Neural-network predictions (not simulated directly):

At the ML-r²SCAN+rVV10 level, MgSb2 in C2/m shows a shear modulus of 13.3 GPa.

According to ML-r²SCAN+rVV10, a film of cubic ZnSe(100) on triclinic Te3SeO8(001) (remark: this method failed a lab check) has a work of separation of 0.38 J/m².

According to ML-r²SCAN with HSE06's shift, a-(Nb2O5)0.76(Al2O3)0.24 (remark: a learned potential made the glass; this method failed a lab check) has an estimated Tauc gap of 4.26 eV.

At the ML-r²SCAN level, the (11-20) facet of Sc3AlN4 in P63mc, No. 186 (from the bulk band edges) shows an ionization energy of 4.01 eV.

According to ML-r²SCAN, a largely disordered HfPt/a-ZrO2 gate stack, with 4.5 O/nm² at the interface (remark: a learned potential made the glass; this method failed a lab check) has an effective work function of 3.66 eV.

According to ML-r²SCAN, the (120) surface of Y3Zn4Fe2Ni9 in P-4 has a work function of 3.87 eV.

According to ML-r²SCAN, Zr3W2C4 in P-3m1, No. 164 has a mean linear thermal expansion at 300 K of 5.5 ppm/K.

According to ML-r²SCAN+rVV10, monolayer WSSe (S side down) on CoSi2(110) has a unrelaxed work of separation of 0.57 J/m².

According to ML-DD-RSH-CAM, the Ni(Mg) defect in MgSc2O4 in Fd-3m, No. 227 (remark: further charges may be stable) has a transition level above valence band (0/-1) of 6.17 eV.

According to ML-r²SCAN, CuGa2/diamond(001) has an interface energy of 3.81 J/m².

According to ML-r²SCAN, the (112) facet of Sr3Ag3Ga8 in Immm, No. 71 has a surface energy of 0.86 J/m².

According to ML-r²SCAN, Rb3NiPoGeRhAu in Cm, No. 8 has a bulk modulus of 24.8 GPa.

At the ML model of the study of a defect (r²SCAN+rVV10, against HSE06's band edges) level, a vanadium atom occupying a Ge lattice site in Sc2GeTe4 in C2/m, No. 12 (remark: further charges may be stable) shows a defect's formation energy in mid-gap, under the growth that favours it of 0.16 eV.

At the ML-r²SCAN level, Al3Np(BO3)4 in R3m shows a formation energy of -3.04 eV per atom.

At the ML-r²SCAN+rVV10 level, the LuI3 bilayer (remark: this method failed a lab check) shows a work of separation of 0.185 J/m².

At the ML-PBEsol level, ZnInGeN3 in P3m1, No. 156 shows a phonon-limited resistivity at 300 K of 42.9 μΩ cm.